Machine-learning estimates, not calculations

| Crystal | Functional | Remark | Work of separation [J/m^2] |
|---|---|---|---|
| P4/mmm PdHg(111)/Fm-3m BaO(100) | estimated r2SCAN+rVV10 | this method failed a lab check: work of separation | 1 |
| P-3m1 HfTe2(0001) on Fd-3m ZnGa2O4(110) | estimated r2SCAN+rVV10 | this method failed a lab check: work of separation | 0.3 |
| I4/mmm TiGa3(001) on Cmcm ZrSi2(010) | estimated r2SCAN+rVV10 | - | 4.3 |
| Pbcn V$_{2}$C(010)/I4/mcm Mo$_{5}$Ge$_{3}$(110) | estimated r2SCAN+rVV10 | - | 4.9 |